| Crystal | Symmetry | Theory | Remark | Result |
|---|---|---|---|---|
| crystalline HfTi/HfO2 stack | - | ML-DFT (r2SCAN) | a learned potential made the glass; this method failed a lab check | WF_eff 3.59 eV |
| K2CdGeO4 | Pmn21 | ML-DFT (r2SCAN) | - | isotope-pure κph at T = 300 K, averaged over directions (BTE, r2SCAN) 1.53 W m⁻¹ K⁻¹ |
| Mg2Sn5 | Pmmn | ML-DFT (r2SCAN) | - | bulk elastic modulus 47.2 GPa |
| RbLaO2(10-11) (R-3m) deposited on TiO2(110) (P42/mnm) | - | ML-r2SCAN+rVV10 | this method failed a lab check | ideal work of separation 0.94 J/m2 |